Throughout this document, values are a machine-learned model's estimates of what the named functional would produce, not calculations or measurements. Some random noise has been added.

As for alpha-FeSi₂ on Si (100) with the Cl_i defect at the interface (remark: an idealized interface), the solute segregation energy (energy with the dopant at its preferred interface site less that with it in the semiconductor) with ML-estimated r²SCAN comes out at about -3.3 eV.
Estimated segregation energy (dopant energy at the best interface site minus that inside the semiconductor) for the Ag_i defect at the boundary between Ge (100) and a film of TiSi₂ (remark: an idealized interface) (ML-estimated r²SCAN): about -2.1 eV.
In the case of Bi at a site normally held by Si in the interfacial region of RuO₂/Si (100) (remark: an idealized interface), the interface segregation energy (lowest-energy interface site minus semiconductor bulk site) from ML-estimated r²SCAN is -1.2 eV.
Next is a single C interstitial in the interfacial region of Ta₂Ni/Si (111) (remark: an idealized interface), where ML-estimated r²SCAN puts the interface segregation energy at -2.1 eV.
